Estimates, from a fitted model

Columns: ML-estimated highest zone-center phonon frequency [cm⁻¹]; ML-estimated enthalpy of formation from the elements [eV/atom]; ML-estimated atomic volume [Å³]; ML-estimated hardness [gigapascals]; ML-estimated thermal conductivity [W/(cm K)]
CoPN<sub>2</sub>, 1046 -0.31 9.88 18.9 0.283
ScB<sub>2</sub>AlO<sub>6</sub>, 1259 -3.2 8.86 13.6 0.150
Ca<sub>2</sub>Ag<sub>0.8</sub>Li<sub>0.2</sub>Ge<sub>3</sub>, 305 -0.54 22.5 4.08 0.111
Ag<sub>3</sub>BiS<sub>3</sub> (P2<sub>1</sub>2<sub>1</sub>2<sub>1</sub>, no. 19), 308 -0.21 22.1 1.02 0.00271
BaGeAs<sub>2</sub>O<sub>8</sub>, 956 -2.0 13.90 5.6 0.0366
K<sub>2</sub>Bi<sub>2</sub>Ti<sub>3</sub>O<sub>10</sub>, 827 -2.5 13.22 4.75 0.0152
RbNa1.5Co0.5Si17, 527 -0.06 19.54 7.1 0.102
ZrGaY<sub>0.96</sub>Nd<sub>0.04</sub>PbO<sub>6</sub>, 772 -2.9 13.19 7.4 0.0157
ZnTeO<sub>4</sub>, 803 -1.4 11.24 7.4 0.107
Ti<sub>2</sub>Ni<sub>12</sub>P<sub>7</sub>, 438 -0.71 11.65 8.5 0.0309
ZrCu<sub>2</sub>O<sub>4</sub>, 708 -2.1 10.90 7.8 0.0379
CaAu<sub>2</sub>Br<sub>8</sub>, 280 -0.73 32.0 0.67 0.00473
Zr<sub>4</sub>AlO<sub>3</sub>, 513 -2.3 14.43 6.7 0.086
Mn<sub>0.49</sub>Fe<sub>0.51</sub>PdO<sub>3</sub>, 664 -1.2 10.55 9.1 0.062
Ca<sub>7</sub>Mg<sub>2</sub>Ni<sub>6</sub>As<sub>10</sub>, 299 -0.8 19.86 3.99 0.089
GaNiO<sub>2</sub> (R-3m, no. 166), 680 -1.6 10.42 8.6 0.59